Crystal & Symmetry & Method & Remark & Result \\
\hline
amorphous Si0.8Ga0.2O0.76N0.76/GaN stack & - & ML-r2SCAN with hybrid band edges & a learned potential made the glass; this method failed a lab check & conduction band discontinuity ΔEc (positive if higher in Si0.8Ga0.2O0.76N0.76) 2.4 eV \\
a-Sb19Se29Ta52 & - & ML-r2SCAN meta-GGA & a learned potential made the glass & εs 20 \\
a-Ge16S45Si39 & - & ML-r2SCAN+rVV10 & a learned potential made the glass & density 2.5 g/cm3 \\
a-Ge20In8Te72 & - & ML-r2SCAN+rVV10 & a learned potential made the glass & energy of formation 0.0 eV atom⁻¹ \\
PtAlNbO6 & P2/m, no. 10 & ML-r2SCAN meta-GGA & - & low-frequency dielectric constant 21 \\
Ir(001) on Al-ended Ti2AlN(0001) (211 MAX structure) & - & ML-r2SCAN+rVV10 & this method failed a lab check & interfacial work of separation 5.6 J m⁻² \\
(010) ordered Hg0.25Cd0.75S surface & Pmn21, no. 31 & ML-r2SCAN+rVV10 & - & ionization potential 6.1 eV \\
In0.75Ga0.25As0.4375P0.5625/Ga0.5625In0.4375P heterojunction on Ge(110) & - & ML-HSE06 + spin-orbit coupling & this method failed a lab check & conduction band discontinuity ΔEc (positive if higher in In0.4375Ga0.5625P) 0.4 eV \\